Every entry in this file is a machine-learned estimate of what the listed functional would return, not a calculated or measured result. Some random noise has been added.

For the nearest-neighbour configuration of substitutional O on the Se site and Hf at a site normally held by W in ML WSe2, the neutral complex binding energy at the ML-HSE06 level of theory is 0.97 eV.
The binding energy (neutral pair from neutral constituents, energy released on pairing) for the (V_Se + B_W) complex in 2H-tungsten diselenide, according to ML-HSE06, is 1.3 eV.
ML-HSE06 binding energy of the complex (> 0 is attractive) for neutral defects for F on Te's site next to interstitial Zr in ZnTe (F-43m): 0.97 eV.
What does ML-HSE06 give for the E$_b$ for neutral defects (positive = bound) of a tantalum–sodium defect pair (Ta$_{Ge}$–Na$_{i}$) in rutile GeO$_2$ (No. 136)? about 0.4 eV.
The ML-HSE06 functional places the E$_{bind}$ (neutral defects, isolated defects minus complex) for the F$_{O}$–Br$_{O}$ pair in θ-aluminum oxide at about -0.81 eV.
The binding energy (isolated defects minus complex) for neutral defects obtained with ML-HSE06 for a Ca–Sc defect pair (Ca_C–Sc_i) in diamond (C) is 8.00 eV.
The ML-HSE06 value of the neutral-pair binding energy (positive when the pair is more stable than its separate neutral parts) for substitutional Hf on the Te site adjacent to a single Hf adatom in ML MoTe2 is about 1.0 eV.
In ML-HSE06, the binding energy (positive if they attract) (between neutral defects) associated with the Hᵢ–F_O center in cuprite cuprous oxide is about 2.15 eV.
Turning to Cr_Si-Cu_i in zirconium silicate (#141), the ML-HSE06 E_bind (> 0 is attractive) for neutral defects amounts to 4.5 eV.
Within the ML-HSE06 approximation, the binding energy of the complex (neutral defects, positive if bound) for a Na atom occupying a Ga lattice site complexed with a Te atom occupying an O lattice site in monoclinic gallium oxide takes the value 3.1 eV.
This section concerns the (Ta<sub>i</sub> + F<sub>O</sub>) complex in bixbyite indium oxide (Ia-3), whose E<sub>bind</sub> for neutral defects (positive if bound) in ML-HSE06 is -0.47 eV.
The pairing energy (neutral pair from neutral constituents, energy released on pairing) that ML-HSE06 assigns to an interstitial hydrogen atom neighboring a substitutional zirconium impurity at the gallium site in GaN is about 1.24 eV.
With exchange and correlation described by ML-HSE06, the pairing energy for neutral pair from neutral constituents (> 0 is attractive) for a Si-for-O substitution adjacent to a Si-for-Y substitution (SiO–SiY) in cubic O3Y2 is 3.6 eV.
Result for a N_C-O_C pair in 4H-silicon carbide, ML-HSE06 level, binding energy E_b (neutral pair from neutral constituents, energy released on pairing): about 1.5 eV.
Question: For a complex of As replacing N and Li at an interstitial site in beta-Si3N4, what is the binding energy of the complex (neutral defects, isolated defects minus complex) in ML-HSE06? Answer: -0.07 eV.
Question: For the Hf(Ti)–As(O) complex in anatase (titanium(IV) oxide), what is the binding energy (positive if they attract) (between neutral defects) in ML-HSE06? Answer: -0.3 eV.
With the ML-HSE06 functional, the binding energy (positive if they attract) (between neutral defects) for the Ag–Ni complex (Agᵢ–Niᵢ) in theta-Al₂O₃ works out to about 1.1 eV.
